Calculated results with some random noise added

compound  symmetry  case  functional  transition level above valence band (+1/-1) [eV]
monoclinic HfO2  P21/c  Sn_Hf-H_i pair  approximate HSE06  4.17